| compound | space group | method | lowest of the three principal unscreened plasma energies [eV] |
|---|---|---|---|
| Mg2Ti3MoAu | P-4m2, no. 115 | ML-r²SCAN | 2.01 |
| CaRu4Sb4 | P4/mmm | ML-r²SCAN | 2.43 |
| MgSn2RuF2 | P4/m | ML-r²SCAN | 1.21 |
| CaAu2Ba | Pmmm | ML-r²SCAN | 3.82 |
| Ca8Ni3Ag2Pd6 | C2/m, no. 12 | ML-r²SCAN | 2.55 |
| CaLa2Cu9 | R-3m, no. 166 | ML-r²SCAN | 2.93 |
| MgNiGe2 | P21/m, no. 11 | ML-r²SCAN | 4.32 |
| Si5Pd3 | I4/mcm, no. 140 | ML-r²SCAN | 3.31 |
| Ni6Sn2Ge | P-62m, no. 189 | ML-r²SCAN | 3.45 |
| ordered Zr0.5Hf2.5Co2 | Immm, no. 71 | ML-r²SCAN | 2.29 |
| BaZnGa2Pd4 | P4/mmm, no. 123 | ML-r²SCAN | 3.50 |
| Ir2Rh | C2/m | ML-r²SCAN | 7.55 |
| SrFe2Al4 | Cmmm, no. 65 | ML-r²SCAN | 2.17 |
| Ta2Nb2Ag | Fmmm, no. 69 | ML-r²SCAN | 4.02 |
| Ta6AuGe2 | P-62m, no. 189 | ML-r²SCAN | 2.28 |
| CaAgSn2 | P63/mmc, no. 194 | ML-r2SCAN+rVV10 | 3.68 |
| Zr7Sc14TiSn16Au2 | P2/c, no. 13 | ML-r²SCAN | 1.49 |
| Ti4HfSiAl2 | P-6m2, no. 187 | ML-r²SCAN | 2.03 |
| Y3Ir4V4 | Immm, no. 71 | ML-r²SCAN | 1.92 |
| KIr4Si3 | P4/mmm, no. 123 | ML-r²SCAN | 2.11 |
| Y4RuSe2S | P2/m, no. 10 | ML-r2SCAN+rVV10 | 2.56 |
| Ni3IrZn4 | P4/mmm, no. 123 | ML-r²SCAN | 4.58 |
| Mn5Rh4Sn | P4/mmm | ML-r²SCAN | 2.51 |
| Fr2GaBi6F24 | P3m1, no. 156 | ML-r²SCAN | 0.28 |
| SrYPd2Ag4 | Amm2, no. 38 | ML-r²SCAN | 3.79 |
| Sr9Hf3Zn11In2 | I-4, no. 82 | ML-r²SCAN | 1.28 |
| Cr8Sn3O | R-3m | ML-r2SCAN+rVV10 | 1.56 |
| Pt2ScS4 | P2/m, no. 10 | ML-r²SCAN | 1.17 |
| Sr2Zn3Pt | Cm, no. 8 | ML-r²SCAN | 3.09 |
| YSb2Pd | Cmcm, no. 63 | ML-r²SCAN | 2.55 |
| CaNiAuAl5 | Imm2 | ML-r²SCAN | 4.79 |
| Gd2Sc4Nb2Ni4Hg | I4mm | ML-r²SCAN | 1.79 |